Neither calculated nor measured, every value below is a machine-learned model's estimate of what the named method would find. Some random noise has been added.

The entry for the Na-H pair (Na_N–H_i) in sinoite (Si2N2O) records the ML-HSE06 hybrid DFT association energy (neutral pair from neutral constituents, energy cost of separating the pair) as 4.24 eV.
ML-HSE06 hybrid DFT predicts the binding energy (positive if they attract) (between neutral defects) for P on C's site next to vanadium on C's site in C (Fd-3m) to be 1.4 eV.
Checked the ML-HSE06 hybrid DFT complex binding energy (neutral defects, positive if bound) for a nearest-neighbor Se_Si–N_i pair in zinc-blende Si0.5Ge0.5 (ordered alloy) and got 1.1 eV.
Property: segregation energy (best interface site versus semiconductor bulk, negative values favour pile-up); system: Ge substituting for Si at the interface of silicon(001) with an overlayer of scandium (remark: an idealized interface); ML-r2SCAN meta-GGA value: about -0.75 eV.
For the platinum(001)/titanium dioxide (100) (rutile type) stack with B at 3.7 atoms per nm² between the layers (remark: not checked against measurements), ML-r2SCAN meta-GGA gives the work of separation as 0.3 J/m2.
